| Formula | Symmetry | Theory | Remark | Theoretical minimum κ_L [W/m·K] |
|---|---|---|---|---|
| orthorhombic AlGaIn7LaMg6 | Cmcm | ML-DFT (r2SCAN) | probably metallic, and in good metals electrons carry most of the heat | 0.52 |
| rhombohedral Ba2PdPt3Sr2Zn4 | R3m | ML-DFT (r2SCAN) | probably metallic, and in good metals electrons carry most of the heat | 0.42 |
| orthorhombic CLaO3 | Pnma | ML-DFT (r2SCAN) | - | 1.2 |
| tetragonal As3Au2Pd4Sb3 | P-4m2 | ML-DFT (r2SCAN) | probably metallic, and in good metals electrons carry most of the heat | 0.51 |
| cubic Cu4HfMn | F-43m | ML-DFT (r2SCAN) | probably metallic, and in good metals electrons carry most of the heat | 1.0 |
| monoclinic CsHO7S2 | P2_1/c | ML-DFT (r2SCAN) | - | 0.52 |
| Ti6Ga2C | Fm-3m | ML-DFT (r2SCAN) | probably metallic, and in good metals electrons carry most of the heat | 1.1 |
| Ni3HfO5 | P3 | ML-r2SCAN+U | - | 1.5 |
| monoclinic F11OSc3 | Pc | ML-r2SCAN+U+rVV10 | - | 1.1 |
| monoclinic Gd6Ir2O | P2_1/c | ML-DFT (r2SCAN) | probably metallic, and in good metals electrons carry most of the heat | 0.43 |
| monoclinic Ge2Mn5Si3Sn5W5 | Pm | ML-DFT (r2SCAN) | probably metallic, and in good metals electrons carry most of the heat | 0.82 |
| hexagonal NdPPt | P6_3/mmc | ML-DFT (r2SCAN) | probably metallic, and in good metals electrons carry most of the heat | 0.69 |
| Sc2MnInC | R3 | ML-DFT (r2SCAN) | probably metallic, and in good metals electrons carry most of the heat | 1.1 |
| cubic CrRh2Si | Fm-3m | ML-DFT (r2SCAN) | probably metallic, and in good metals electrons carry most of the heat | 1.2 |
| monoclinic PdS4V2 | C2/m | ML-DFT (r2SCAN) | probably metallic, and in good metals electrons carry most of the heat | 0.9 |
| monoclinic Ba2Cr2Sc | C2/c | ML-DFT (r2SCAN) | probably metallic, and in good metals electrons carry most of the heat | 0.34 |
| orthorhombic CoO4Ti12Zn | Cmme | ML-DFT (r2SCAN) | probably metallic, and in good metals electrons carry most of the heat | 1.6 |
| tetragonal MnTi2Zr3 | P4/mmm | ML-DFT (r2SCAN) | probably metallic, and in good metals electrons carry most of the heat | 0.77 |
| tetragonal CoCu2Mn3Te10Zn4 | I-42m | ML-DFT (r2SCAN) | probably metallic, and in good metals electrons carry most of the heat | 0.41 |
| trigonal C6Mn12PdZn | P3m1 | ML-DFT (r2SCAN) | probably metallic, and in good metals electrons carry most of the heat | 1.5 |
| monoclinic In3MoRh4Ta2 | C2/m | ML-DFT (r2SCAN) | probably metallic, and in good metals electrons carry most of the heat | 0.78 |
| orthorhombic MnSe8Ta3 | Imm2 | ML-r2SCAN+rVV10 | probably metallic, and in good metals electrons carry most of the heat | 0.47 |
| tetragonal Cu4DySb3 | P4mm | ML-DFT (r2SCAN) | probably metallic, and in good metals electrons carry most of the heat | 0.56 |
| triclinic As8Cu3PtRh4Sr4 | P-1 | ML-DFT (r2SCAN) | probably metallic, and in good metals electrons carry most of the heat | 0.66 |